Q: What does ML-DFT-r2SCAN give for MgSO4·H2O (space group C2/c) (remark: without LO-TO splitting)?
A: The highest phonon wavenumber at q = 0 (without LO–TO splitting) is 3380 cm^-1.

Q: What does ML-DFT-r2SCAN give for Hf6TiC2 (space group P2_1/c)?
A: The formation energy from the elements is -0.5 eV per atom.

Task: estimate the ML-DFT-r2SCAN result for La2Mg2Te (space group C2/m).
Answer: elastic shear modulus 20 GPa

Q: What does ML-DFT-r2SCAN give for Ca3ScPt12 (space group P4/mmm)?
A: The ħω_p is 4.6 eV.

Q: What does ML-DFT-r2SCAN give for La2Pd3MgSn4 (space group P-4m2)?
A: The formation energy from the elements is -0.8 eV per atom.

Task: estimate the ML-DFT-r2SCAN result for a dilute Ru solute in fcc Nb.
Answer: E_sol relative to the pure solute element -1.0 eV

Task: estimate the ML-r²SCAN+rVV10 result for Pd(001) on Ti-terminated aluminium diboride-type TiB2(0001) (remark: this method failed a lab check).
Answer: separation work 5.8 J/m^2

Q: What does ML-DFT-r2SCAN give for the (111) surface of Mo6IrAu (space group Pm-3)?
A: The WF is 4.2 eV.

Q: What does ML-DFT-r2SCAN give for a Ba3Ti/a-ZrO2 stack, interfacial oxygen 4.5 nm⁻² (remark: a learned potential made the glass; this method failed a lab check)?
A: The gate electrode EWF is 3.4 eV.

Task: estimate the ML-DFT-r2SCAN result for ScPdMgP2 (space group I-4m2).
Answer: ħω_p 3.6 eV

Q: What does ML-DFT-HSE06 give for Ac4Ga2AsN5 (space group C2)?
A: The predicted energy band gap is 1.7 eV.

Q: What does ML-r²SCAN+rVV10 with HSE06 band edges give for a film of hexagonal Hf(0001) on cubic BAs(110) (remark: this method failed a lab check)?
A: The n-type barrier height is 1.1 eV.

Task: estimate the ML-DFT-PBEsol result for Sc4HfN5 (space group R-3m).
Answer: formation energy from the elements -2.1 eV per atom

Task: estimate the ML-r²SCAN+rVV10 result for non-crystalline Ge49As12Se39 (remark: a learned potential made the glass).
Answer: ΔE_form -0.1 eV per atom

Q: What does ML-r²SCAN+rVV10 give for the (101) surface of Sc5Ni4Ge6 (space group Immm)?
A: The WF is 3.9 eV.

Task: estimate the ML-DFT-PBEsol result for the (112) surface of Co2Pd14S7 (space group Fmm2).
Answer: surface energy σ 1.2 J/m^2

Task: estimate the ML-r²SCAN+rVV10 with HSE06 band edges result for a tetragonal MgF2(100)/orthorhombic Ta3N5(001) junction.
Answer: hole barrier from the film into the substrate -5.5 eV

Task: estimate the ML-DFT-r2SCAN result for the (11-1) surface of LaAcBe2O5 (space group P2_1/c).
Answer: ionization potential (IP) 5.1 eV

Task: estimate the ML-HSE06 + SOC result for the Al0.875Ga0.125As0.5625P0.4375/In0.4375Ga0.5625As0.9375P0.0625 interface on Si0.1875Ge0.8125(001) (remark: this method failed a lab check).
Answer: electron barrier from the first layer into the second layer -0.2 eV

Q: What does ML-DFT-HSE06 give for Li4Al3Zn8CoTe16 (space group P-1)?
A: The optical dielectric constant is 7.1.

Q: What does an ML model of the study of adsorption in HSE06 (starting from r²SCAN's structures) give for the (11-21) surface of TaSi2 (space group P6222)?
A: The ΔE_S* (HSE06) is -1.9 eV.

Q: What does an ML model of a learned potential give for non-crystalline 49.3Sc2O3–50.7SiO2 (mol%)?
A: The density is 3.3 g cm⁻³.

Q: What does ML-DFT-r2SCAN give for Pt3Zn (space group Cmmm)?
A: The predicted energy band gap is 0.0 eV.

Task: estimate the ML-DFT-r2SCAN result for In in Al at 650 K.
Answer: ΔG_seg (bulk → GB) -0.5 eV

Q: What does ML-DFT-r2SCAN give for Na2ThP2 (space group P-3m1)?
A: The valence-band hole effective mass is 1.2 mₑ.

Task: estimate the ML-DFT-r2SCAN result for Zn2SiO4 (space group I-42m).
Answer: static dielectric constant 7

Q: What does ML-r²SCAN+D4 give for BiInO4(OH)2 (space group P1)?
A: The compression modulus is 69 GPa.

Q: What does ML-DFT-r2SCAN give for a-SiO2/(Y,Gd)O_x/a-HfO2 (Y:Gd = 75:25 in the interlayer) (remark: a learned potential made the glass; this method failed a lab check; the HfO2 is largely crystalline)?
A: The threshold voltage shift is -0.41 V.

Task: estimate the ML-r²SCAN and r²SCAN+rVV10 result for BaAg2ZrSe4 (space group I222).
Answer: static dielectric constant 14

Task: estimate the ML-r²SCAN with HSE06 band edges result for Mo2N on GaAs(001) (remark: this method failed a lab check).
Answer: n-type barrier height 0.7 eV

Task: estimate the ML-r²SCAN with HSE06 band edges result for chlorine incorporated on the oxygen sublattice in HfSnO4 (space group Cmmm) (at the chemical potential limit most favorable to the defect) (remark: further charges may be stable).
Answer: formation energy with the Fermi level at midgap 1.5 eV

Q: What does an ML model of the study of adsorption in HSE06+D4 (starting from r²SCAN's structures) give for the (110) surface of Mg6Rh (space group Cmcm)?
A: The E_ads(O) from HSE06+D4 is -2.0 eV.